Formula; Space group; Theory; ν
iron carbide (Fe4C); I4/mmm, no. 139; ML-r²SCAN; 0.332
Rh8ZnGeSi2; Pm, no. 6; ML-r²SCAN; 0.336
Dy-Ga-Al compound DyGa2Al2; P4/nmm, no. 129; ML-r²SCAN; 0.339
TaMg2Pt; I-4m2; ML-r²SCAN; 0.295
Sc-Mg-Li compound Sc2MgLi3; P4/nmm, no. 129; ML-r²SCAN; 0.234
La3Nd3Hf4Cl2O16; P4/mmm, no. 123; ML-r²SCAN; 0.294
barium chromium nitride (Ba3CrN4); Pbca, no. 61; ML-r²SCAN; 0.316
MgHfAgRh; F-43m; ML-r²SCAN; 0.356
Ba2LaGeS5; Cmc21, no. 36; ML-r²SCAN+rVV10; 0.282
Zr-Rh-Al compound Zr6Rh7Al16; Fm-3m, no. 225; ML-r²SCAN; 0.276
Hf-Ta-Al compound Hf2TaAl; Cmcm, no. 63; ML-r²SCAN; 0.301
Ca-Pt-Ga compound Ca2PtGa3; I41/amd, no. 141; ML-r²SCAN; 0.262
calcium aluminum molybdenum oxide (Ca2AlMoO6); P21/c, no. 14; ML-r²SCAN+U; 0.274
YZr3Ti2ZnIr2; Pnma, no. 62; ML-r²SCAN; 0.347
V10Ge6B; I4/mmm; ML-r²SCAN; 0.205
MnSb4TeS6; C2221, no. 20; ML-r²SCAN+rVV10; 0.255
magnesium rhodium silicide (MgRhSi3); Imm2, no. 44; ML-r²SCAN; 0.364
ScCo5Al4; P4/mmm; ML-r²SCAN; 0.197
Cd(C4H3N2F)2(SCN)2; P-1, no. 2; ML-r²SCAN+rVV10; 0.306
AgBTe2; P21, no. 4; ML-r²SCAN; 0.287
La2CuIn3; P3m1; ML-r²SCAN; 0.242
Sn30H22Co2N4O10; P-1, no. 2; ML-r²SCAN+rVV10; 0.261
Cs3Ag5SbI3Cl7; R3m, no. 160; ML-r²SCAN+rVV10; 0.358
As; R-3m, no. 166; ML-r²SCAN+rVV10; 0.219
cesium lanthanum palladium arsenide (Cs2LaPd5As2); Pmm2, no. 25; ML-r²SCAN; 0.337
CaAl2TiN4; Cmcm; ML-r²SCAN; 0.288
SrIr4Zn8; I4/mmm; ML-r²SCAN; 0.313
Ta-V-Ir compound Ta3V3Ir2; R32, no. 155; ML-r²SCAN; 0.285
Hf2VN4; Fd-3m; ML-r²SCAN; 0.302
Ca-Ni-Al-Sn compound Ca3NiAl3Sn2; P-62m, no. 189; ML-r²SCAN; 0.208
Sc5CoSb2As3; P63mc, no. 186; ML-r²SCAN; 0.253
Mg-Bi compound Mg5Bi; Cmmm, no. 65; ML-r²SCAN; 0.320